Learned estimates of DFT results for materials that may not exist (not first-principles results)

Within ML-r2SCAN+rVV10, C4H8Br2CdN8 (P21/c) is found to have an estimated band gap volume deformation potential of -0.86 eV. LiY₃Ag₂Ge₃S₉ (P2₁, #4) was studied in ML-r2SCAN meta-GGA, where its estimated band gap volume deformation potential equals 1.83 eV. Pb₃Ga₃Ir₂SbO₁₄ (P321, #150) was studied in ML-r2SCAN meta-GGA, where its estimated band gap volume deformation potential equals 0.01 eV. CaCdSiO₄ (Cmcm, #63) was studied in ML-r2SCAN meta-GGA, where its estimated band gap volume deformation potential equals -4.75 eV. Within ML-r2SCAN meta-GGA, Dy₂Ti₄O₁₁ (C2/c, #15) (remark: 4f levels left out) is found to have an estimated band gap volume deformation potential of -1.54 eV. CaNb2Se4 (Pbcm) was studied in ML-r2SCAN meta-GGA, where its estimated band gap volume deformation potential equals -0.53 eV. Li₄CrSn₂Se₇ (Cc, #9) was studied in ML-r2SCAN+rVV10, where its estimated band gap volume deformation potential equals 0.53 eV. Within ML-r2SCAN+U, CrSnSeO₆ (P4₂nm, #102) is found to have an estimated band gap volume deformation potential of -4.50 eV. Within ML-r2SCAN meta-GGA, Sr₂InNbO₆ (P2₁/c, #14) is found to have an estimated band gap volume deformation potential of -4.26 eV. CdCo(SiO₄)₂ (P2₁/m, #11) was studied in ML-r2SCAN+U, where its estimated band gap volume deformation potential equals 0.23 eV. Within ML-r2SCAN meta-GGA, TlAg₂GaS₄ (I-4, #82) is found to have an estimated band gap volume deformation potential of -1.85 eV. Within ML-r2SCAN+rVV10, BaAu2SiSe3S (P1) is found to have an estimated band gap volume deformation potential of 5.16 eV.